ML estimates for known or invented materials (not calculations).

ML-r2SCAN meta-GGA run on orthorhombic YBO2S (Cmc2_1, #36) (remark: without LO-TO splitting) finished: highest-frequency Γ mode without LO–TO splitting = 1533 1/cm
ML-r2SCAN+U run on orthorhombic CuNi3O4 (Cmmm, #65) (remark: without LO-TO splitting) finished: highest-frequency Γ mode without LO–TO splitting = 541 1/cm
ML-r2SCAN meta-GGA run on monoclinic Ba2Ag(AsO4)2 (C2/m, #12) (remark: without LO-TO splitting) finished: highest-frequency Γ mode without LO–TO splitting = 865 1/cm
ML-r2SCANh run on BaP2GeS6 (P1) (remark: without LO-TO splitting) finished: highest-frequency Γ mode without LO–TO splitting = 589 1/cm
ML-r2SCAN meta-GGA run on trigonal SrMnTeO6 (P312, #149) (remark: without LO-TO splitting) finished: highest-frequency Γ mode without LO–TO splitting = 699 1/cm
ML-PBEsol+U run on Ba2Nb3O8 (C2/m) (remark: without LO-TO splitting) finished: highest-frequency Γ mode without LO–TO splitting = 674 1/cm
ML-r2SCAN meta-GGA run on hexagonal Ba2Sr5Ca6 (P6_3/mmc, #194) (remark: without LO-TO splitting) finished: highest-frequency Γ mode without LO–TO splitting = 160 1/cm
ML-r2SCAN meta-GGA run on trigonal Ba6Zn3CdNi3N7 (P3m1, #156) (remark: without LO-TO splitting) finished: highest-frequency Γ mode without LO–TO splitting = 774 1/cm